| compound | symmetry | system | functional | remark | result |
|---|---|---|---|---|---|
| C14H26CoO6 | P-1, #2 | - | ML-r2SCAN+rVV10 | - | predicted Eg 1.7 eV |
| ordered Ge0.5Si0.5O2 | I4_1md, #109 | interstitial Cu atom | an ML model of the study of a defect (r2SCAN, against HSE06's band edges, with one trapped carrier's self-interaction removed) | further charges may be stable | energy of formation of the defect with the Fermi energy at the gap centre, in the growth limit that favours it 4.8 eV |
| NiSi2O5 | Cmcm, #63 | - | ML-r2SCAN+U and HSE06 | - | εs 5.6 |
| ordered InTe0.5S2.5 | P-1, #2 | - | ML-HSE06 | - | predicted Eg 1.8 eV |